Machine-learning estimates, not calculations

CuGaS2(110)/Cs2TeCl6(110) interface / surrogate r2SCAN+rVV10 / work of separation (WoS): 0.33 J m-2
DyNiSb(110)/Sr2B2O5(001) interface / surrogate r2SCAN+rVV10 / work of separation (WoS): 1.02 J m-2
Fm-3m Li3Sb(100) on F-43m CdTe(100) / surrogate r2SCAN+rVV10 / work of separation (WoS): 1.47 J m-2
Pm-3m YAg(110) on P-62m NaO(10-10) / surrogate r2SCAN+rVV10 (remark: this method failed a lab check: work of separation) / work of separation (WoS): 3.1 J m-2
GdTaO4(11-1)/Ba2ZrS4(001) interface / surrogate r2SCAN+rVV10 / work of separation (WoS): 0.63 J m-2
Ce(001) on SrF2(111) (fluorite structure) / surrogate r2SCAN+rVV10 (remark: this method failed a lab check: a work of adhesion's change between two substrates) / interfacial cleavage energy: 0.71 J m-2
Ti5Se4(100)/RbAu(110) interface / surrogate r2SCAN+rVV10 (remark: this method failed a lab check: work of separation) / work of separation (WoS): 0.61 J m-2
δ-NbN(100)/Mo3Ga(100) interface / surrogate r2SCAN+rVV10 / work of separation (WoS): 3.14 J m-2
CaGe2O5(010)/LaN(100) interface / surrogate r2SCAN+rVV10 / work of separation (WoS): 0.7 J m-2
interface between RuAl(110) and NaTaO3(001) (orthorhombic perovskite type) / surrogate r2SCAN+rVV10 (remark: this method failed a lab check: a work of adhesion's change between two substrates) / interfacial cleavage energy: 1.41 J m-2
CaH2(011)/NdScO3(001) interface / surrogate r2SCAN+rVV10 / work of separation (WoS): 1.83 J m-2
V(110)/NbPd3(001) interface / surrogate r2SCAN+rVV10 / work of separation (WoS): 5.02 J m-2
MnGa(001)/AlInAs2(001) [zincblende (100)] interface / surrogate r2SCAN+rVV10 (remark: this method failed a lab check: work of separation) / work of separation (WoS): 1.99 J m-2
V3Ge(111)/CuS(0001) interface / surrogate r2SCAN+rVV10 / work of separation (WoS): 4.47 J m-2
NdGa2(10-12)/HfIr3(110) interface / surrogate r2SCAN+rVV10 / work of separation (WoS): 4.34 J m-2
Ta2C(10-10)/TaMoN(001) interface / surrogate r2SCAN+rVV10 / work of separation (WoS): 3.67 J m-2